ML-DFT (r2SCAN) gives an amorphous SiO2/HfO2 gate stack with 10.9×10¹⁴ cations/cm² in its 50% Al–50% Mg oxide dipole layer (remark: a learned potential made the glass; this method failed a lab check; the HfO2 is largely crystalline) a V_th shift of -0.129 V.

ML-DFT (r2SCAN) predicts that a-SiO2/(Gd,Pb)O_x/a-HfO2 (Gd:Pb = 75:25 in the interlayer) (remark: a learned potential made the glass; this method failed a lab check; the HfO2 is largely crystalline) has a V_th shift of -0.594 V.

ML-DFT (r2SCAN) predicts that amorphous SiO2/HfO2 with an oxide layer of 75% Lu and 25% Te (remark: a learned potential made the glass; this method failed a lab check; the HfO2 is largely crystalline) has a V_th shift of -0.321 V.

ML-DFT (r2SCAN) gives a-SiO2/(Sr,La)O_x/a-HfO2 (Sr:La = 75:25 in the interlayer) (remark: a learned potential made the glass; this method failed a lab check; the HfO2 is largely crystalline) a V_th shift of -1.059 V.